PbTiO3/Ba0.5Pb0.5ZrO3 on Ca0.5Pb0.5HfO3(001) / an ML model of a dielectric-dependent hybrid + spin-orbit coupling (remark: this method failed a lab check) / conduction band discontinuity ΔEc (positive if higher in the second layer) 1.38 eV
Zn(0001) deposited on KBr(110) / ML-r2SCAN+rVV10 (remark: this method failed a lab check) / work of separation 0.34 J/m^2
samarium vanadate in I4_1/amd, #141, Va(O) (q = 0) defect, O-rich / ML-r2SCAN / ΔEf 5.78 eV
hafnium gold aluminum carbide Hf4AuAlC2 in P-6m2, #187, (10-10)-oriented surface / ML-r2SCAN / work function 3.76 eV